Surrogate-model predictions

At the estimated r2SCAN+rVV10 level, the Au(111)/fluorite-type BaF2(111) interface (remark: this method failed a lab check: a work of adhesion's change between two substrates) shows an interfacial work of separation of 0.46 J/m^2.

According to estimated r2SCAN+rVV10, V8N(100) (P4_2/mnm) on Al(100) (Fm-3m) has an interfacial work of separation of 4.15 J/m^2.

At the estimated r2SCAN+rVV10 level, Cd(0001) (P6_3/mmc) on Ca2Al2O5(010) (Ima2) (remark: this method failed a lab check: work of separation) shows an interfacial work of separation of 0.73 J/m^2.

At the estimated r2SCAN+rVV10 level, Nb5Se4(110) (I4/m) on Fe(100) (Im-3m) shows an interfacial work of separation of 2.17 J/m^2.

According to estimated r2SCAN+rVV10, ThIr5(0001) (P6/mmm) on CaNb2O4(010) (Pbcm) (remark: this method failed a lab check: work of separation) has an interfacial work of separation of 1.85 J/m^2.

At the estimated r2SCAN+rVV10 level, YPd3(110) (Pm-3m) on LiZnP(110) (F-43m) (remark: this method failed a lab check: work of separation) shows an interfacial work of separation of 2.46 J/m^2.

At the estimated r2SCAN+rVV10 level, Gd2BiO2(101) (I4/mmm) on Zr5Si3(0001) (P6_3/mcm) shows an interfacial work of separation of 2.3 J/m^2.

At the estimated r2SCAN+rVV10 level, TiN(100) (Fm-3m) on Co2MnGe(100) (Fm-3m) shows an interfacial work of separation of 3.16 J/m^2.

At the estimated r2SCAN+rVV10 level, Fe3Si(111) (Fm-3m) on MgI2(0001) (P-3m1) (remark: this method failed a lab check: work of separation) shows an interfacial work of separation of 0.31 J/m^2.

At the estimated r2SCAN+rVV10 level, LaMg(111) (Pm-3m) on Al2O3(0001) (R-3c) (remark: this method failed a lab check: work of separation) shows an interfacial work of separation of 2.12 J/m^2.

At the estimated r2SCAN+rVV10 level, Bi2Te2S(0001) (R-3m) on CuSbS2(100) (Pnma) shows an interfacial work of separation of 0.28 J/m^2.

At the estimated r2SCAN+rVV10 level, Ti3SiC2(0001) (P6_3/mmc) on UO2F2(0001) (R-3m) (remark: this method failed a lab check: work of separation) shows an interfacial work of separation of 2.68 J/m^2.